| Formula | Space group | Theory | Drude plasma frequency [eV] |
|---|---|---|---|
| AlGa5Ru6 | Cmmm, No. 65 | ML-r²SCAN | 6.69 |
| Sn2In3Ta8Na2Ge3S4 | Cmm2, No. 35 | ML-r²SCAN | 2.56 |
| IrZn4Mo | Cmmm, No. 65 | ML-r²SCAN | 4.29 |
| Ru2ZnSn | Fm-3m | ML-r²SCAN | 6.53 |
| Li3NiP2O8 | C2/m, No. 12 | ML-r2SCAN+U | 0.96 |
| InHgS2 | R-3m, No. 166 | ML-r²SCAN | 4.14 |
| ordered Sr1.5Ca7.5Sc4Ag10 | P-3m1, No. 164 | ML-r²SCAN | 2.58 |
| MgSnTe2 | P4/mmm | ML-r2SCAN+rVV10 | 1.44 |